Learned estimates of DFT results for known or invented materials (not first-principles results):

triclinic CsK₃Li₂V₂Te₈ in P1̄ / ML-r2SCAN meta-GGA / bulk modulus K: 13 GPa
rhombohedral CrNi₂CuAl₄ in R3̄m / ML-r2SCAN meta-GGA / bulk modulus K: 142 GPa